Estimates for ideal, clean interfaces

[surrogate r2SCAN+rVV10] NiMnSb(100) [F-43m] with a MoN(10-10) [P63mc] overlayer: work of separation = 3.2 J/m²
[surrogate r2SCAN+rVV10] Pr2O3(01-11) [P-3m1] with a TiSi2(021) [Cmcm] overlayer (remark: this method failed a lab check: work of separation): work of separation = 1.36 J/m²
[surrogate r2SCAN+rVV10] P4/mbm V3B2(201) on P21/c Ca3WO6(010) (remark: this method failed a lab check: work of separation): work of separation = 2.58 J/m²
[surrogate r2SCAN+rVV10] Si(110) [Fd-3m] with a SnTe(110) [Fm-3m] overlayer: work of separation = 1.11 J/m²
[surrogate r2SCAN+rVV10] Hf2N2S(01-11) [P-3m1] with a CaTi2O4(010) [Cmcm] overlayer (remark: this method failed a lab check: work of separation): work of separation = 2.08 J/m²
[surrogate r2SCAN+rVV10] SrHfO3(001) [Pnma] with a ZrTe3(001) [P21/m] overlayer (remark: this method failed a lab check: work of separation): work of separation = 0.45 J/m²
[surrogate r2SCAN+rVV10] Fm-3m Al(111) on Pnma PtSi(100): work of separation = 2.4 J/m²
[surrogate r2SCAN+rVV10] P4/nmm AgLaOS(102) on P2/c MgWO4(110): work of separation = 0.8 J/m²
[surrogate r2SCAN+rVV10] Ga2O3(10-11) [R-3c] with a Ni2In3(10-10) [P-3m1] overlayer (remark: this method failed a lab check: work of separation): work of separation = 1.72 J/m²
[surrogate r2SCAN+rVV10] P6/mmm YSi2(11-20) on Pnnm Zr2Se(010): work of separation = 2.27 J/m²
[surrogate r2SCAN+rVV10] Ge4As2Te7(0001) [R-3m] with a Rh(111) [Fm-3m] overlayer (remark: this method failed a lab check: work of separation): work of separation = 1.95 J/m²
[surrogate r2SCAN+rVV10] ScPd3(111) [Pm-3m] with a PtSe2(0001) [P-3m1] overlayer: work of separation = 1.62 J/m²
[surrogate r2SCAN+rVV10] V2O5(001) [P21/m] with a Na(110) [Im-3m] overlayer (remark: this method failed a lab check: work of separation): work of separation = 2.89 J/m²
[surrogate r2SCAN+rVV10] Fm-3m PrN(100) on F-43m CuCl(100): work of separation = 1.24 J/m²
[surrogate r2SCAN+rVV10] SnSe(111) [Cmcm] with a RuO2(110) [P42/mnm] overlayer (remark: this method failed a lab check: work of separation): work of separation = 1.29 J/m²
[surrogate r2SCAN+rVV10] W(110) deposited on zircon-structured ScPO4(100) (remark: this method failed a lab check: a work of adhesion's change between two substrates): work of separation = 1.01 J/m²
[surrogate r2SCAN+rVV10] I-42d CuInTe2(110) on C2/c SrAl4O7(001): work of separation = 1.07 J/m²
[surrogate r2SCAN+rVV10] Na3OCl(100) [Pm-3m] with a Rb2HgO2(001) [I4/mmm] overlayer: work of separation = 0.38 J/m²
[surrogate r2SCAN+rVV10] Mg4Nb2O9(0001) [P-3c1] with a Mg4Ta2O9(0001) [P-3c1] overlayer: work of separation = 2.2 J/m²
[surrogate r2SCAN+rVV10] I41md NbAs(101) on Im-3m Mo(110): work of separation = 4.25 J/m²
[surrogate r2SCAN+rVV10] SrTiO3(110) [Pm-3m] with a GaN(110) [F-43m] overlayer: work of separation = 1.58 J/m²
[surrogate r2SCAN+rVV10] AgLaOS(001) [P4/nmm] with a ZrO2(001) [P42/nmc] overlayer: work of separation = 0.73 J/m²
[surrogate r2SCAN+rVV10] Au(001) on BN(110) (zinc blende structure) (remark: this method failed its lab check): work of separation = 0.8 J/m²
[surrogate r2SCAN+rVV10] Ti5Al2C3(0001) [R-3m] with a ZrRu(110) [Pm-3m] overlayer: work of separation = 4.41 J/m²